CoPdAs(21-31) (P-62m) was studied in ML-RPBE, where its ΔE_ads(CH3) at the RPBE level equals 0.71 eV.
NiCu2La(100) (P4/mmm) was studied in an ML model of the study of adsorption in HSE06+D4 (starting from r²SCAN's structures), where its H adsorption energy (HSE06+D4) equals -0.87 eV.
GaCr4N3(10-11) (P63/mmc) was studied in an ML model of the study of adsorption in HSE06 (starting from r²SCAN's structures), where its E_ad of H using HSE06 equals -0.66 eV.
SrAg4Al8(100) (I4/mmm) was studied in ML-DFT (r2SCAN), where its ΔE_CO* (r2SCAN) equals -0.85 eV.
ScZrAl4(100) (F-43m) was studied in an ML model of the study of adsorption in HSE06 (starting from r²SCAN+rVV10's structures), where its CO adsorption energy (HSE06) equals -2.13 eV.
Within ML-RPBE, Sr3AgO4(010) (Pca21) is found to have a ΔE_ads(CO) at the RPBE level of -0.77 eV.
Within ML-DFT (r2SCAN), Cr4Ge2P3Se3(001) (P21) is found to have a ΔE_H2O* (r2SCAN) of -0.62 eV.
Within an ML model of the study of adsorption in HSE06 (starting from r²SCAN's structures), the (01-12) surface of CuZr4Te8 (P3m1) is found to have an E_ad of N using HSE06 of 0.04 eV.